Output of a DFT surrogate for real and hypothetical materials:

[an ML model of the study of adsorption in HSE06+D4 (starting from r2SCAN's structures)] (131) LaHf5N6 surface (C2/m, no. 12): ΔE_ads(NH3) at the HSE06-D4 level = -0.96 eV
[ML-DFT-r2SCAN] (10-12) VHf2N3 surface (P-3m1, no. 164): ΔE_H2O* (r2SCAN) = -0.95 eV
[ML-RPBE] NiLi3 (P321), (0001) surface: RPBE adsorption energy of N = -0.75 eV
[ML-DFT-r2SCAN] CoP (Pnma), (011) surface: Ead of H using r²SCAN = -0.23 eV
[ML-RPBE] (001) WMo2Ge3B3 surface (Pmmn, no. 59): RPBE adsorption energy of H = -0.15 eV
[ML-DFT-r2SCAN] (100) HfTi3O8 surface (P2/c, no. 13): ΔE_CO* (r2SCAN) = -0.39 eV
[ML-RPBE] (010) Li2HgSnSe4 surface (Pc, no. 7): RPBE adsorption energy of H = 0.88 eV
[ML-DFT-r2SCAN] (110) SnTe2 surface (I4/mmm, no. 139): Ead of N using r²SCAN = 1.77 eV
[an ML model of the study of adsorption in HSE06+D4 (starting from r2SCAN's structures)] Sr3AlN3 (Pm), (120) surface: ΔE_ads(OH) at the HSE06-D4 level = -1.44 eV
[an ML model of the study of adsorption in HSE06+D4 (starting from r2SCAN's structures)] (01-15) Y2ReAl3 surface (R-3m, no. 166): HSE06-D4 Ead of N = -2.01 eV
[ML-RPBE] (104) AlFe3Si8 surface (P4/mmm, no. 123): RPBE adsorption energy of H = -0.31 eV
[ML-BEEF-vdW, on RPBE's structures] (100) PmPd2In surface (Fm-3m, no. 225): energy of adsorption Ead of hydrogen at the BEEF-vdW level = -0.21 eV